Rough figures, taken from calculations and perturbed at random

approximate HSE run on 4H-SiC, complex of F at the C position and a C antisite on the Si site (F_{C}–C_{Si}) finished: binding energy of the complex for Fermi energy at the valence band edge (energy cost of separating the pair) = 1.55 eV
approximate HSE run on diamond cubic Si (space group Fd-3m), Au on Si's site next to P on Si's site finished: binding energy of the complex for Au_{Si}′ + P_{Si}^{•} -> (Au_{Si}–P_{Si})^{×} (energy cost of separating the pair) = 0.85 eV
approximate HSE run on zircon-type HfSiO4, complex of N at the O position and F at the O position (N_{O}–F_{O}) finished: charge-state transition level (2+/+) referenced to the VBM = 1.03 eV
approximate HSE run on monoclinic ZrO2 (space group P2_1/c, no. 14), complex of Si at the Zr position and C at the O position (Si_{Zr}–C_{O}) finished: charge-state transition level (3+/2+) referenced to the VBM = 2.76 eV